Crystal, Method, Remark, Young's modulus (Y) [GPa]
amorphous Si69Pb16Hf15 oxide, ML-r2SCAN+rVV10, a learned potential made the glass, 60